A fitted model's guesses for materials that may not exist (not simulated directly)

ML-r2SCAN+rVV10 run on AlAs (space group No. 216), neutral As vacancy (V_As), As-rich finished: defect formation energy = 4.74 eV
ML-r2SCAN+rVV10 run on Rb3K4Cs8Br15 (space group No. 2) finished: hole effective mass mh* = 6.8 m₀
ML-HSE06+SOC run on Zn0.1875Mg0.8125Se0.625Te0.375/GaAs0.125Sb0.875 on InP(001) (remark: this method failed a lab check) finished: conduction band offset of GaAs0.125Sb0.875 with respect to Zn0.1875Mg0.8125Se0.625Te0.375 = -0.23 eV
ML-r2SCAN with HSE06's shift run on amorphous Te40Sb24Ga24Ge12 (remark: a learned potential made the glass; this method failed a lab check) finished: estimated Tauc gap energy ET = 0.56 eV